Estimates for ideal, clean interfaces

ZrB12(110) (Fm-3m) grown on CrO2(100) (P4_2/mnm) by surrogate r2SCAN+rVV10 -> interfacial work of separation 3.07 J/m²
NbO(110) (Pm-3m) grown on Nb2Se3(10-1) (P2_1/m) by surrogate r2SCAN+rVV10 -> interfacial work of separation 1.02 J/m²
ZrIr3(111) (Pm-3m) grown on Sn(100) (I4_1/amd) by surrogate r2SCAN+rVV10 -> interfacial work of separation 3.1 J/m²
Cr2AlC(0001) (P6_3/mmc) grown on MoN(11-20) (P6_3mc) by surrogate r2SCAN+rVV10 -> interfacial work of separation 4.68 J/m²